Machine-learning estimates, not calculations

Task: estimate the ML-predicted HSE06 result for Li on Al's site next to Nb on Al's site in alpha-Al2O3 [R-3c].
Answer: binding energy (positive if they attract) (Li_Al(0) + Nb_Al(+2) → Li_Al–Nb_Al(+2)) 0.65 eV

Task: estimate the surrogate HSE06 result for the F-C pair (F_O–C_i) in baddeleyite-type hafnium oxide.
Answer: binding energy (positive if they attract) (between neutral defects) 2.47 eV